Machine-learning estimates, not calculations

## Pm-3m TaIr3(110) on Cmcm La3TaO7(001)
surrogate r2SCAN+rVV10 results
remark: this method failed a lab check: work of separation
work of separation: 2.8 J/m²

## I4_1md TaAs (103) on top of Pnma Pt3Ge2 (100)
surrogate r2SCAN+rVV10 results
work of separation: 2.4 J/m²

## I41md NbP(103) on F-43m AlP(110)
surrogate r2SCAN+rVV10 results
remark: this method failed a lab check: work of separation
work of separation: 1.1 J/m²

## Pm-3n V3Sb (111) on top of Pm-3m LaPd3 (111)
surrogate r2SCAN+rVV10 results
work of separation: 2.8 J/m²

## P63/mmc Mg(0001) on P4/mmm TlAlF4(001)
surrogate r2SCAN+rVV10 results
remark: this method failed a lab check: work of separation
work of separation: 0.1 J/m²

## P6_3/mmc AlTi4N3 (0001) on top of I-42d CuAlS2 (101)
surrogate r2SCAN+rVV10 results
remark: this method failed a lab check: work of separation
work of separation: 2.6 J/m²

## NbO (110) (niobium monoxide type)/CuZn (110) interface
surrogate r2SCAN+rVV10 results
remark: this method has passed no lab check, and failed one on pairs that react
work of separation: 2.4 J/m²

## P4_2/mnm SnO2 (101) on top of R-3m Sr3V2O8 (0001)
surrogate r2SCAN+rVV10 results
work of separation: 1 J/m²

## F-43m AlAs (110) on top of I-42d MgSiAs2 (001)
surrogate r2SCAN+rVV10 results
work of separation: 1.2 J/m²

## P6_3/mmc Ti (0001) on top of Fd-3m LaRu2 (100)
surrogate r2SCAN+rVV10 results
work of separation: 4.3 J/m²

## P-3m1 AgScSe2 (10-14) on top of Fm-3m MgSe (100)
surrogate r2SCAN+rVV10 results
work of separation: 0.7 J/m²

## Fm-3m Au(110) on F-43m CdS(111)A
surrogate r2SCAN+rVV10 results
remark: this method failed a lab check: work of separation
work of separation: 1.3 J/m²